Machine-learning estimates for materials that may not exist (not simulated directly)

When AgHoTe2 (space group Fd-3m) is calculated with ML-r2SCAN+rVV10, the shear modulus is 20.9 GPa.

We ran ML-r2SCAN on MgGa2SiO6 (space group P-1) and found that its hole mass is 5.0 m_e.

When AuSi (space group P-6m2) is calculated with ML-r2SCAN, the mean linear thermal expansion at 300 K is 12.9 ppm/K.

We ran ML-r2SCAN+rVV10 on ZrMg2Nb (space group I4/mmm) and found that its estimated band gap is 0.00 eV.

When amorphous GaMgZnOx (Ga:Mg:Zn = 49:31:20) is calculated with ML-r2SCAN+rVV10 (remark: a learned potential made the glass), the formation energy is -2.18 eV/atom.

When BaMnSc2S5 (space group Cmc2_1) is calculated with ML-DD-r2SCANH with spin-orbit coupling, the estimated band gap is 2.41 eV.

We ran ML-r2SCAN+rVV10 with HSE06 band edges on Ti2AlC(0001)/Zn2P2O7(021) [C2/m] (remark: this method failed a lab check) and found that its electron barrier is 1.57 eV.

We ran ML-r2SCAN on Co–Mn–B glass (76 at.% Co, 8 at.% Mn and 16 at.% B) (remark: a learned potential made the glass) and found that its formation energy is 0.04 eV/atom.

When 3C-SiC(110) contacted by BeCu is calculated with ML-r2SCAN, the interface energy is 2.24 J/m².

We ran ML-r2SCAN on CsAgSc2Se4 (space group P2/m) and found that its hole mass is 0.51 m_e.

When barium vacancy migration in BaSnO3 (space group Imma) (ion charge: 2, path: the easiest) is calculated with ML-r2SCAN on a learned potential's paths, the migration barrier is 4.09 eV.

We ran ML-r2SCAN+rVV10 on amorphous Si-B-Y-O-N (cation ratio Si:B:Y = 74:17:9, N/(N+O) = 0.43) (remark: a learned potential made the glass) and found that its density is 2.82 g/cm³.

When CeMgRu (space group C2/m) is calculated with ML-r2SCAN, quasi-harmonic to first order, the mean linear thermal expansion at 300 K by r2SCAN is 11.4 10⁻⁶/K.

When Rb2IrAgH6 (space group P-3m1) is calculated with ML-r2SCAN, the hole mass is 7.4 m_e.

We ran ML-r2SCAN on the (1 0 0) facet of CaNiGa6 (space group P4/mmm) and found that its surface energy is 0.97 J/m².

We ran ML-r2SCAN+rVV10 on Sr4TeO7 (space group I-4) and found that its formation energy is -2.62 eV per atom.